Output of a DFT surrogate for materials that may not exist

We ran ML-r2SCAN+rVV10 on Fd-3m Ca2Ta2O7(100) on R-3c Al2O3(01-12) (remark: this method failed a lab check) and found that its interface separation energy is 1.5 J m-2.

We ran ML-r2SCAN+rVV10 with HSE06 band edges on the ML ZrSe2/NbS2 interface (remark: this method failed a lab check) and found that its Schottky barrier height for electrons is 1.0 eV.

We ran ML-r2SCAN+rVV10 on ZrVRu in #74 and found that its bulk elastic modulus is 200 GPa.

When BaGa2Sb2O7 in #155 is calculated with ML-DFT-HSE06, the predicted band gap is 4.4 eV.

When the (131) surface of Ho2Pt2Sn3 in Cmmm is calculated with ML-DFT-r2SCAN, the specific surface energy is 1.0 J m-2.

We ran ML-r2SCAN+rVV10 on Cu(001) on IrSi(011) (MnP structure) (remark: this method failed a lab check) and found that its work of interfacial separation per unit area is 3.1 J m-2.

We ran ML-r2SCAN+rVV10 with HSE06 band edges on Fddd Ag2SO4(011) on F-43m AlSb(110), fit 2 and found that its band offset VBM(film) − VBM(substrate) is -2.4 eV.

We ran ML-DFT-HSE06 on sodium triniobate in #14 and found that its electronic dielectric constant is 4.5.

We ran ML-DFT-r2SCAN on Ta3Ti6BiSb3 in #15 and found that its formation energy is -0.3 eV per atom.

When the junction between In0.5Ga0.5As0.5P0.5 and AlAsP (31.25% P), coherently strained to (001)-oriented GaAs is calculated with ML-HSE06 + spin-orbit coupling (remark: this method failed a lab check), the band offset CBM(second layer) − CBM(first layer) is 0.1 eV.

When PtIn2Te5 in #186 is calculated with ML-DFT-r2SCAN, the rigidity modulus is 13 GPa.

When amorphous 61.8Al2O3–20La2O3–18.2SrO (mol%) is calculated with ML-r2SCAN+rVV10 (remark: a learned potential made the glass), the E_form is -3.4 eV per atom.

When the (11-20) surface plane of ordered InP0.5As0.5 in #160 is calculated with ML-r2SCAN+rVV10, the ionization energy is 5.2 eV.

When Li5Fe5Si7O24 in #1 is calculated with ML-r2SCAN+U, the rigidity modulus is 31 GPa.

We ran ML-r2SCAN+rVV10 with HSE06 band edges on a Ni3Sn4(100) [C2/m] contact to YF3(010) [Pnma] (remark: this method failed a lab check) and found that its Schottky barrier height for electrons is 3.3 eV.

When Fr2CsInF6 in #225 is calculated with ML-DFT-r2SCAN, the effective mass of electrons is 0.4 m_0.

When the InGaP2(001)–BeCu interface is calculated with ML-DFT-r2SCAN, the interface energy E_int is 1.0 J m-2.

When interstitial hydrogen (H_i) in Cs2Ca3Br8 in #2 is calculated with ML-DFT-HSE06 (remark: further charges may be stable), the ε(+/0) − E_v is 3.1 eV.

When amorphous 31.5B2O3–34.2ZnO–28.8SiO2–5.5Al2O3 (mol%) is calculated with ML-r2SCAN+rVV10 (remark: a learned potential made the glass), the E_form is -2.5 eV per atom.

When KInGa2I4 in #10 is calculated with ML-r2SCAN+rVV10, the bulk elastic modulus is 18 GPa.

When amorphous SiO2/HfO2 with an oxide layer of 50% In and 50% Mg is calculated with ML-DFT-r2SCAN (remark: a learned potential made the glass; this method failed a lab check; the HfO2 is largely crystalline), the V_t shift is -0.27 V.

We ran ML-r2SCAN+rVV10 on amorphous 51.9SiO2–25.9Al2O3–22.2B2O3 (mol%) (remark: a learned potential made the glass) and found that its Young's modulus of elasticity is 66 GPa.

We ran ML-DFT-r2SCAN on LuMn24Rh3S in Pnma and found that its predicted band gap is 0.0 eV.

We ran ML-r2SCAN+rVV10 on monolayer InSe on As(01-12) and found that its work of separation without relaxation is 0.3 J m-2.

When Br in Ru at 550 K is calculated with ML-DFT-r2SCAN, the free energy of solute segregation to grain boundaries is -1.6 eV.

When the junction between NaTa0.75Sb0.25O3 and Ba0.5Pb0.5SnO3, coherently strained to (001)-oriented GdScO3 is calculated with an ML model of a dielectric-dependent hybrid + spin-orbit coupling (remark: this method failed a lab check), the band offset CBM(second layer) − CBM(first layer) is -0.8 eV.

We ran ML-DFT-r2SCAN on Hf6CrFe5 in Immm and found that its ω_p is 3.2 eV.

When amorphous SiO2/HfO2 with a mixed-oxide dipole layer (75% Zr, 25% Pa) is calculated with ML-DFT-r2SCAN (remark: a learned potential made the glass; this method failed a lab check; the HfO2 is largely crystalline), the V_t shift is -0.10 V.

We ran ML-r2SCAN+U on Cr2GeS5 in #15 and found that its predicted band gap is 1.0 eV.

When TiNiTaO6 in #102 (at a temperature of 300 K) is calculated with ML-r2SCAN+U, the monoisotopic lattice thermal conductivity is 6 W m-1 K-1.

When Ta3Mg/a-Al2O3 is calculated with ML-DFT-r2SCAN (remark: a learned potential made the glass), the ideal work of separation with unrelaxed surfaces is 2.0 J m-2.

We ran ML-DFT-r2SCAN on Y2Zr4Cr4P9 in P3m1 and found that its ω_p is 1.9 eV.